Surrogate-model predictions

| Crystal | Symmetry | Case | Theory | Kinetic barrier to long-range diffusion [eV] |
|---|---|---|---|---|
| Ge | Fd-3m | interstitial Hf atoms in the +4 charge state, diamond-cubic | ML-estimated r2SCAN | 1.57 |